Surrogate-model predictions for materials that may not exist:

Calculations on KHo2TlO8 (P-1) with ML-r2SCAN+U yield an elastic tensor component C33 of 118 GPa. Calculations on ZnNb4S8 (P63/mmc) with ML-r2SCAN yield an elastic tensor component C33 of 96 GPa. With ML-r2SCAN, we obtain for cobalt monophosphide (P3, trigonal) an elastic tensor component C33 of 349 GPa. With ML-r2SCAN, we obtain for Pd5PbSi (P4/mmm) an elastic tensor component C33 of 229 GPa. With ML-r2SCAN, we obtain for Ba3OSeS (P21/m, monoclinic) an elastic tensor component C33 of 57 GPa. With ML-r2SCAN, we obtain for Al3Si4 (C2/m, monoclinic) an elastic tensor component C33 of 146 GPa. Calculations on Zr5Mo2C7 (Cmmm) with ML-r2SCAN yield an elastic tensor component C33 of 489 GPa. Calculations on AgNi2RhF8 (Cmmm, orthorhombic) with ML-r2SCAN+U yield an elastic tensor component C33 of 167 GPa. With ML-r2SCAN, we obtain for Ba3RhAg3Sn2 (P-62m, hexagonal) an elastic tensor component C33 of 62 GPa. With ML-r2SCAN+rVV10, we obtain for BaZn2Br6 (I-4m2, tetragonal) an elastic tensor component C33 of 28 GPa. With ML-r2SCAN, we obtain for Zr3Co2NbGa3 (P-62m, hexagonal) an elastic tensor component C33 of 189 GPa. With ML-r2SCAN, we obtain for Co(SeO2)2(AsF6)2 (Fdd2, orthorhombic) an elastic tensor component C33 of 30 GPa. Calculations on Cu2Rh3In (P4/mmm, tetragonal) with ML-r2SCAN yield an elastic tensor component C33 of 226 GPa. Calculations on Zr2TaGa (P4/mmm, tetragonal) with ML-r2SCAN yield an elastic tensor component C33 of 152 GPa. Calculations on IrPd7Sb8 (P-3m1, trigonal) with ML-r2SCAN yield an elastic tensor component C33 of 167 GPa. With ML-r2SCAN, we obtain for La4Ni3Al (Imma, orthorhombic) an elastic tensor component C33 of 68 GPa. With ML-r2SCAN, we obtain for MnIrS3 (P21/m, monoclinic) an elastic tensor component C33 of 131 GPa. With ML-r2SCAN+rVV10, we obtain for Mn4K4Se5S5 (P42/mnm) an elastic tensor component C33 of 38 GPa. With ML-r2SCAN, we obtain for YScAl2Ag2Pt2Au4 (P-3m1, trigonal) an elastic tensor component C33 of 155 GPa. With ML-r2SCAN, we obtain for Na5NBr2 (Immm, orthorhombic) an elastic tensor component C33 of 39 GPa. With ML-r2SCAN, we obtain for Fe3W3Ge2 (R32) an elastic tensor component C33 of 352 GPa. Calculations on Sr4Mg2O7 (P21/c, monoclinic) with ML-r2SCAN yield an elastic tensor component C33 of 151 GPa. Calculations on SrMgAl2 (Cmcm) with ML-r2SCAN yield an elastic tensor component C33 of 80 GPa. Calculations on CaSc3Te3P (I4/mmm) with ML-r2SCAN yield an elastic tensor component C33 of 121 GPa. Calculations on Ni15Al4Sb (P4/mmm, tetragonal) with ML-r2SCAN yield an elastic tensor component C33 of 276 GPa. With ML-r2SCAN, we obtain for EuPtIn4 (Cmcm) an elastic tensor component C33 of 95 GPa. With ML-r2SCAN, we obtain for YNiIn2Al2 (P6mm, hexagonal) an elastic tensor component C33 of 129 GPa. With ML-r2SCAN, we obtain for DyFe2SbC (Cmcm) an elastic tensor component C33 of 196 GPa. Calculations on CeNi2Al2 (I4/mmm, tetragonal) with ML-r2SCAN yield an elastic tensor component C33 of 140 GPa. Calculations on MnRhPtGe (I-4m2, tetragonal) with ML-r2SCAN yield an elastic tensor component C33 of 258 GPa. Calculations on ordered In0.2Al0.8Sb (Imm2, orthorhombic) with ML-r2SCAN+rVV10 yield an elastic tensor component C33 of 90 GPa. Calculations on Ba2PdPtSb4 (Amm2) with ML-r2SCAN+rVV10 yield an elastic tensor component C33 of 102 GPa.